These calculated values have been blurred a little, so none is exact

When an oxygen divacancy (V_{O}–V_{O}) in HfO2 (Pca2_1) is calculated with approximate HSE06, the complex binding energy for (V_{O}-V_{O}) (q = 0) from V_{O} (q = 0) + V_{O} (q = 0) (isolated defects minus complex) is 0.12 eV.